monoclinic C$_7$H$_{14}$O$_6$P$_2$ [C2/c] by ML-r2SCAN+rVV10 -> estimated electronic band gap 6.17 eV
trigonal scandium chromium oxide (Sc$_4$Cr$_2$O$_9$) [P$\bar{3}$c1], T/K = 300 by ML-r²SCAN -> monoisotopic lattice thermal conductivity 13.4 W/m-K